# Values estimated by a neural network for known or invented materials (not simulated directly)

Task: estimate the ML-r2SCAN+rVV10 result for LuYN3 (011) in P21/c.
Answer: ionization potential (IP) 3.3 eV

Q: What does ML-r2SCAN+rVV10 give for C11H17BrP8O3 in P-1?
A: The me* is 6 m₀.

Q: What does ML-r2SCAN+U+rVV10 give for Al(NH2SO3)2·4H2O in P21/c?
A: The me* is 0.6 m₀.

Task: estimate the ML-r²SCAN result for Y2Zr3Si4 in Pnma.
Answer: estimated bandgap energy 0.0 eV

Q: What does ML-r²SCAN give for PrPt8Sb2 (101) in C2?
A: The WF is 4.7 eV.

Q: What does ML-r²SCAN give for a dilute Mn solute in Ga in Fm-3m?
A: The solution enthalpy referenced to the pure solute element is -0.3 eV.

Task: estimate the ML-r²SCAN result for TaFe7Re2WC2 in P63/mmc.
Answer: G-modulus 117 GPa

Q: What does ML-r2SCAN with HSE06's shift give for amorphous (SiO2)0.701(Li2O)0.201(Al2O3)0.097 (remark: a learned potential made the glass; this method failed a lab check)?
A: The estimated E_Tauc is 6.7 eV.

Task: estimate the ML model of a dielectric-dependent hybrid with spin–orbit coupling result for the Y0.5Bi0.5ScO3–KTa0.5Nb0.5O3 heterointerface on a (001) NaTaO3 substrate (remark: this method failed a lab check).
Answer: hole barrier from the first layer into the second layer 1.2 eV

Task: estimate the ML-r²SCAN result for amorphous Sn90Ge10 oxide (remark: a learned potential made the glass).
Answer: ε(0) 14

Task: estimate the ML-r²SCAN result for a neutral oxygen-site vacancy in Pd3SnO8 in P-43m (oxygen-rich environment).
Answer: E_form 1.5 eV

Task: estimate the ML-r²SCAN result for MnCuGe (100) in F-43m.
Answer: specific surface energy 1.3 J/m²

Q: What does ML-r2SCAN+rVV10 with HSE06 band edges give for interstitial hydrogen in NbSeCl3 in P2/c (remark: further charges may be stable)?
A: The acceptor level (0/-) above Ev is 1.2 eV.

Q: What does ML-r²SCAN give for a neutral protactinium-site vacancy in CsPaGeO5 in C2/c (protactinium-rich environment)?
A: The E_form is 16.1 eV.

Task: estimate the ML-r2SCAN, quasi-harmonic to first order result for Er3Si6N11 in P4bm.
Answer: αV/3 at room temperature (r2SCAN) 3 ×10⁻⁶ K⁻¹

Q: What does ML-r2SCAN+rVV10 with HSE06 band edges give for SrO2 (001) (I4/mmm) deposited on KI (100) (Fm-3m)?
A: The hole barrier from the film into the substrate is 0.0 eV.